Rough figures, taken from calculations and perturbed at random

compound, space group, system, theory, remark, (+/0) thermodynamic transition level above the valence band edge [eV]
monoclinic HfO2, P21/c, interstitial N, approximate HSE06 hybrid DFT, N_i can rearrange into a lower defect, 2.4